Properties predicted by machine learning for real and hypothetical materials:

With ML-DFT (r2SCAN), we obtain for the (11-21) surface of ZrCrAs (space group P-62m, #189) a surface energy of 1.4 J/m2. With ML-HSE06 + spin-orbit coupling, we obtain for the interface of GaAs1−xSbx (x = 0.3125) with GaAs1−xSbx (x = 0.0625), pseudomorphic on GaAs(110) (remark: this method failed a lab check) an electron barrier from the first layer into the second of -0.1 eV. With ML-DFT (r2SCAN), we obtain for Ca4Fe3NiGe4 (space group Pnma, #62) a plasma frequency of 1.2 eV. With ML-r2SCAN with HSE06 band edges, we obtain for interstitial O in CuAl2O4 (space group I41/amd, #141) (in the growth that favours it most) (remark: further charges may be stable) a formation energy with Fermi level in mid gap of 3.5 eV. Calculations on P-3m1 BaMg2Sb2(0001) on Amm2 BaTiO3(010) with ML-r2SCAN+rVV10 with HSE06 band edges yield a valence offset (film less substrate) of 3.3 eV. Calculations on RbLa(NH2)4 (space group C2/c) (temperature: 300) with ML-DFT (r2SCAN) yield a mean lattice thermal conductivity with one isotope of each element at 300 K by the Boltzmann equation in r2SCAN of 1.4 W/(m K). With ML-r2SCAN+rVV10 with HSE06 band edges, we obtain for cubic TiW(100) [bcc (100)]/rhombohedral RbLuS2(10-14) (remark: this method failed a lab check) an electron barrier of 0.4 eV. With ML-HSE06 + spin-orbit coupling, we obtain for Al0.375Ga0.625Sb/In0.75Ga0.25As on GaSb(001) (remark: this method failed a lab check) an electron barrier from the first layer into the second of -1.2 eV.